Values estimated by a neural network for real and hypothetical materials (not simulated directly):

[ML-r2SCAN+rVV10] tetragonal BaAgInP₂ in I4₁cd, No. 110: hole mass = 0.39 m_e